Estimates for ideal, clean interfaces

Within ML-r2SCAN+rVV10, an InSe(0001) (P63/mmc)/orthorhombic SrY2O4(001) junction is found to have an ideal work of separation (W_sep) of 0.43 J m⁻².